Estimates for ideal, clean interfaces

- P6/mmm NbB2(10-11) on Fm-3m PbSe(110): estimated r2SCAN+rVV10 (remark: this method failed a lab check: work of separation) work of separation W_sep 1.1 J/m2
- orthorhombic ZnSb(010) on an orthorhombic LaAsTe(001) substrate: estimated r2SCAN+rVV10 work of separation W_sep 0.9 J/m2
- β-Mo2N(101) on a trigonal Ti6O(10-10) substrate: estimated r2SCAN+rVV10 work of separation W_sep 5 J/m2
- cubic Si(111) on a cubic GaN(111)A substrate: estimated r2SCAN+rVV10 work of separation W_sep 3.6 J/m2
- rhombohedral Sb2Te3(0001) on a cubic SrCl2(111) substrate: estimated r2SCAN+rVV10 work of separation W_sep 0.2 J/m2
- tetragonal InGaAs2(100) [zincblende (110)] on a tetragonal AgAlS2(103) substrate: estimated r2SCAN+rVV10 work of separation W_sep 0.8 J/m2
- hexagonal Dy(0001) on a β-W(111) substrate: estimated r2SCAN+rVV10 work of separation W_sep 4.2 J/m2
- P-6m2 TaN(10-10) on Fd-3m LaNi2(110): estimated r2SCAN+rVV10 work of separation W_sep 2.8 J/m2
- R-3c Ni3C(11-23) on Pm-3m NdCd(100): estimated r2SCAN+rVV10 work of separation W_sep 3.8 J/m2
- hexagonal Hf(10-11) on a tetragonal NbP(101) substrate: estimated r2SCAN+rVV10 work of separation W_sep 5.2 J/m2
- Al-terminated Nb2AlC(0001) (211 MAX type)/Pt(001) interface: estimated r2SCAN+rVV10 (remark: this method has passed no lab check, and failed one on pairs that react) work of separation W_sep 5.8 J/m2
- cubic C(111) on a rhombohedral ZrCl2(0001) substrate: estimated r2SCAN+rVV10 work of separation W_sep 0.2 J/m2
- Pm-3m Ni3Si(100) on I4/mmm NbGa3(101): estimated r2SCAN+rVV10 work of separation W_sep 4.1 J/m2
- Zr-terminated CaZrO3(010) (orthorhombic perovskite type)/Pt(111) interface: estimated r2SCAN+rVV10 (remark: this method failed a lab check: a work of adhesion's change between two substrates) work of separation W_sep 1.5 J/m2
- Fm-3m PtSn2(110) on I4/mmm Sr3Ti2O7(001): estimated r2SCAN+rVV10 (remark: this method failed a lab check: work of separation) work of separation W_sep 0.7 J/m2
- cubic RhSi(110) on a rhombohedral NaYS2(10-14) substrate: estimated r2SCAN+rVV10 (remark: this method failed a lab check: work of separation) work of separation W_sep 0.7 J/m2
- hexagonal TaSi2(10-10) on a cubic LaSn3(100) substrate: estimated r2SCAN+rVV10 work of separation W_sep 2.2 J/m2
- Sc-terminated ScB2(0001) (aluminium diboride type)/Sc(0001) interface: estimated r2SCAN+rVV10 (remark: this method has passed no lab check, and failed one on pairs that react) work of separation W_sep 2.8 J/m2
- hexagonal NiAs(10-10) on an orthorhombic Sc2Te3(001) substrate: estimated r2SCAN+rVV10 (remark: this method failed a lab check: work of separation) work of separation W_sep 0.5 J/m2
- tetragonal TiAlN2(001) [rock salt (100)] on a tetragonal CuAlS2(110) substrate: estimated r2SCAN+rVV10 (remark: this method failed a lab check: work of separation) work of separation W_sep 1.1 J/m2
- MoN(10−10) (δ-MoN type)/Nb(110) interface: estimated r2SCAN+rVV10 (remark: this method has passed no lab check, and failed one on pairs that react) work of separation W_sep 4.2 J/m2
- D8m V5Si3(100) on a cubic CsF(100) substrate: estimated r2SCAN+rVV10 (remark: this method failed a lab check: work of separation) work of separation W_sep 1 J/m2
- tetragonal NbAs(101) on a trigonal CaCd2Sb2(0001) substrate: estimated r2SCAN+rVV10 (remark: this method failed a lab check: work of separation) work of separation W_sep 1.2 J/m2
- tetragonal TiAlN2(110) [rock salt (100)] on a cubic GeTe(100) substrate: estimated r2SCAN+rVV10 (remark: this method failed a lab check: work of separation) work of separation W_sep 1.3 J/m2
- cubic Mo3Ga(110) on a tetragonal Mo5Si3(110) substrate: estimated r2SCAN+rVV10 work of separation W_sep 5.1 J/m2
- hexagonal CdSe(10-10) on a hexagonal BeO(11-20) substrate: estimated r2SCAN+rVV10 work of separation W_sep 0.3 J/m2
- orthorhombic PdSi(111) on a monoclinic Ir4Si5(100) substrate: estimated r2SCAN+rVV10 work of separation W_sep 2.7 J/m2
- cubic LaPb3(100) on a hcp Lu(0001) substrate: estimated r2SCAN+rVV10 work of separation W_sep 2.3 J/m2
- tetragonal Ir3Si(001) on a tetragonal Ca4As2O(001) substrate: estimated r2SCAN+rVV10 (remark: this method failed a lab check: work of separation) work of separation W_sep 2.1 J/m2
- L12 VIr3(100) on a cubic TiIr3(110) substrate: estimated r2SCAN+rVV10 work of separation W_sep 6 J/m2
- fcc Au(100) on a hexagonal K3As(0001) substrate: estimated r2SCAN+rVV10 (remark: this method failed a lab check: work of separation) work of separation W_sep 1.1 J/m2
- rhombohedral MoB2(10-14) on a 413 MAX phase AlTi4N3(0001) substrate: estimated r2SCAN+rVV10 work of separation W_sep 5.1 J/m2